Crystal; Symmetry; Functional; Result
KNa₂VSe₄ (potassium sodium vanadium selenide); I4̄2m, tetragonal; ML-r2SCAN+rVV10 shifted to the HSE06 gap; refractive index along the c axis at 589 nm 2.91
Ag₂Zn₂Sn intermetallic; P4/mbm, tetragonal; ML-r²SCAN; position of the lowest plasmon resonance 10.7 eV
AlGa₂ intermetallic; I4₁/amd, tetragonal; ML-r²SCAN; ε2^inter(1.5 eV) 44.1
Mn₂GaO₆ (manganese gallium oxide); P3̄1m, trigonal; ML-r2SCAN+U; calculated density 5.42 g/cm3